NH4Ca(HPO4)(H2PO4) [P21/c] by ML-r²SCAN+rVV10 → Young's modulus 58 GPa
C$_{12}$H$_{10}$Cl$_{2}$S$_{2}$O$_{4}$Sc [P$\bar{1}$] by ML-r²SCAN+rVV10 → elastic constant (C13) 9 GPa